Rough figures, taken from calculations and perturbed at random.

The metastable triple donor level (3+/2+) below E_c obtained with approximate HSE06 for the O_C–Va_C center in 4H-carborundum (P6₃mc, hexagonal) is about 3.06 eV.
This section concerns the Ca_Al–Hᵢ center in sapphire (aluminium oxide), whose metastable acceptor level (0/-) below E_c in approximate HSE06 is about 0.99 eV.
According to approximate HSE06, the metastable double acceptor level (-/2-) below E_c for the Si_As–Va_As center in cubic gallium monoarsenide equals about 0.50 eV.
Here the metastable double acceptor level (-/2-) below E_c for the Cd_In–Va_In center in zinc-blende indium monophosphide (remark: Cd_In–v_In can rearrange into a lower defect) is given by approximate HSE06 as 0.56 eV.
Evaluating the metastable double donor level (2+/+) below E_c for C on O's site next to P on Si's site in α-quartz SiO2 (P3221) with approximate HSE06 gives 6.93 eV.
Our approximate HSE06 estimate of the metastable double acceptor level (-/2-) below E_c for the Va_O defect in A-type lanthanum(III) oxide (remark: a level of v_O(-1) may be missing) is 0.3 eV.
In the approximate HSE06 description of S on O's site next to interstitial H in β-Ga2O3 (C2/m), the metastable double donor level (2+/+) below E_c is 3.4 eV.
Turning to the Va_In defect in InGaZnO₄ (indium gallium zinc oxide) (P2/m, monoclinic, an ordered alloy), the approximate HSE06 metastable double acceptor level (-/2-) below E_c amounts to 1.36 eV.
Evaluating the metastable acceptor level (0/-) below E_c for the Al_Sc–Va_Sc center in cubic scandium(III) oxide (Ia-3, cubic) with approximate HSE06 gives about 4.23 eV.
This section concerns the La_Zr–La_Zr center in monoclinic zirconium oxide (P2₁/c, monoclinic) (remark: the host may rearrange around La_Zr–La_Zr(0)), whose metastable donor level (+/0) below E_c in approximate HSE06 is about 5.4 eV.
Checked the approximate HSE06 metastable triple donor level (3+/2+) below E_c for C on O's site next to Ti on Ga's site in beta-Ga2O3 (C2/m) and got about 1.6 eV.
Next is the Cl_O–Oᵢ center in alpha-aluminium oxide, where approximate HSE06 puts the metastable transition level (4+/3+) below E_c at about 8.27 eV.
Approximate HSE06 metastable double donor level (2+/+) below E_c for the Mg_Hf–W_Hf center in baddeleyite-type hafnium dioxide (remark: the host may rearrange around Mg_Hf–W_Hf(+2)): about 4.65 eV.
Note on C on O's site next to interstitial F in monoclinic ZrO2 (P21/c) (remark: C_O–F_i(0) can rearrange into a lower defect; the host may rearrange around C_O–F_i(0); C_O–F_i can rearrange into a lower defect): metastable donor level (+/0) below E_c with approximate HSE06 is 1.90 eV.
Based on approximate HSE06, the metastable double donor level (2+/+) below E_c for the C_O–Ge_Zr center in m-zirconium oxide is estimated at 1.78 eV.
Modelling the Cd_Ga–P_N center in wurtzite gallium mononitride (remark: Cd_Ga–P_N(+4) can rearrange into a lower defect; Cd_Ga–P_N(+4) may not be converged; Cd_Ga–P_N can rearrange into a lower defect) with approximate HSE06, one finds that the metastable transition level (4+/3+) below E_c is about 2.6 eV.
